Estimated by a model fitted to DFT

| Formula | Space group | System | Functional | Migration barrier [eV] |
|---|---|---|---|---|
| HfO2 | Pca21 | Mn migration by the interstitial mechanism, polar orthorhombic, charge +4 | ML-estimated DFT-r2SCAN | 2.83 |